# Approximate values from a learned model for real and hypothetical materials (not simulated directly)

Y3TaB7 in Cmcm was studied in ML-r²SCAN, where its estimated energy gap equals 0.00 eV.

Fe8Si2Ni15AgRh12 in I4/mmm was studied in ML-GGA-PBEsol, where its electrical resistivity at 300 K equals 10.3 micro-ohm cm.

Gold in an interstitial position (Au_i) in Mg4Nb2O9 in P-3c1 was studied in an ML model of the study of a defect (r2SCAN, against HSE06's band edges) (remark: further charges may be stable), where its defect formation enthalpy at mid-gap E_F under the growth conditions most favourable to the defect equals 4.73 eV.

Within ML-r2SCAN+rVV10, glassy germanium-sulfur (30 at.% Ge and 70 at.% S) (remark: a learned potential made the glass) is found to have a ρ of 2.57 g cm⁻³.